triclinic C$_{20}$H$_{26}$N$_{4}$ [P$\bar{1}$] by ML-r2SCAN+rVV10 -> first-order pressure coefficient of the electronic gap -88 meV/GPa
triclinic Ba$_{2}$Fe$_{2}$TeSe$_{3}$O$_{16}$ [P1] by ML-r2SCAN+U -> first-order pressure coefficient of the electronic gap 1 meV/GPa
trigonal Rb$_{2}$Al$_{2}$Sb$_{2}$O$_{7}$ [P$\bar{3}$m1] by ML-r2SCAN meta-GGA -> first-order pressure coefficient of the electronic gap -47 meV/GPa
C2H8FN4O4P [Cc] by ML-r2SCAN+rVV10 -> first-order pressure coefficient of the electronic gap -58 meV/GPa
trigonal NdMg$_{2}$As$_{5}$N$_{10}$ [P$\bar{3}$m1] by ML-r2SCAN meta-GGA (remark: 4f levels left out) -> first-order pressure coefficient of the electronic gap 31 meV/GPa
orthorhombic Na$_{4}$Sm$_{3}$GdO$_{8}$ [Cmce] by ML-r2SCAN+rVV10 (remark: 4f levels left out) -> first-order pressure coefficient of the electronic gap 33 meV/GPa
Sn16H24Cl4CuN2 [C2] by ML-r2SCAN+rVV10 -> first-order pressure coefficient of the electronic gap -66 meV/GPa
monoclinic CrNa$_{2}$O$_{4}$ [C2/c] by ML-r2SCAN+U -> first-order pressure coefficient of the electronic gap -6 meV/GPa
trigonal YCrIrO$_{6}$ [P$\bar{3}$1c] by ML-r2SCAN+U -> first-order pressure coefficient of the electronic gap -5 meV/GPa
rhombohedral FeMoV$_{2}$O$_{8}$ [R$\bar{3}$m] by ML-r2SCAN+U -> first-order pressure coefficient of the electronic gap -7 meV/GPa
Zn4In2Se7 [P63/mmc] by ML-r2SCAN meta-GGA -> first-order pressure coefficient of the electronic gap 47 meV/GPa
orthorhombic C$_{5}$H$_{5}$BF$_{4}$NaNO [Pbcm] by ML-r2SCAN+rVV10 -> first-order pressure coefficient of the electronic gap -89 meV/GPa
CuC8H16S4Cl [I4] by ML-r2SCAN+rVV10 -> first-order pressure coefficient of the electronic gap 16 meV/GPa
BaNa6Zn4O8 [P-1] by ML-r2SCAN meta-GGA -> first-order pressure coefficient of the electronic gap 41 meV/GPa
Y2Ti2O5S2 [I4/mmm] by ML-r2SCAN meta-GGA -> first-order pressure coefficient of the electronic gap -1 meV/GPa
monoclinic HfZr$_{2}$W$_{6}$O$_{24}$ [Cc] by ML-r2SCAN meta-GGA -> first-order pressure coefficient of the electronic gap 27 meV/GPa
orthorhombic AgCuHfS$_{3}$ [Cmcm] by ML-r2SCAN meta-GGA -> first-order pressure coefficient of the electronic gap -6 meV/GPa
cubic YAgGe [F$\bar{4}$3m] by ML-r2SCAN meta-GGA -> first-order pressure coefficient of the electronic gap 0 meV/GPa
orthorhombic AgAsV$_{2}$O$_{6}$(V$_{2}$O$_{7}$) [P2$_{1}$2$_{1}$2$_{1}$] by ML-r2SCAN meta-GGA -> first-order pressure coefficient of the electronic gap -70 meV/GPa
monoclinic ordered In$_{0.25}$Ga$_{0.75}$Si$_{0.25}$Ge$_{0.75}$AgS$_{4}$ [C2] by ML-r2SCAN+rVV10 -> first-order pressure coefficient of the electronic gap 27 meV/GPa
monoclinic Rb$_{3}$TcCl$_{6}$ [P2$_{1}$/c] by ML-r2SCAN+U+rVV10 -> first-order pressure coefficient of the electronic gap -24 meV/GPa
AuAlTe2 [I-42d] by ML-r2SCAN+rVV10 -> first-order pressure coefficient of the electronic gap 90 meV/GPa
trigonal InSnTaO$_{6}$ [P3$_{2}$] by ML-r2SCAN meta-GGA -> first-order pressure coefficient of the electronic gap 36 meV/GPa
trigonal Mg$_{4}$As$_{2}$O$_{9}$ [P$\bar{3}$c1] by ML-r2SCAN meta-GGA -> first-order pressure coefficient of the electronic gap 47 meV/GPa